Estimated by a model fitted to DFT

We ran ML-r2SCAN+rVV10 on cubic Pb(100) on a TaN(10-11) [P-62m] substrate and found that its work per unit area to separate the interface into two free surfaces is 1.4 J/m².

When I-4 Ni3P(101) on C2/m TaSb2(10-1) is calculated with ML-r2SCAN+rVV10, the work per unit area to separate the interface into two free surfaces is 1.9 J/m².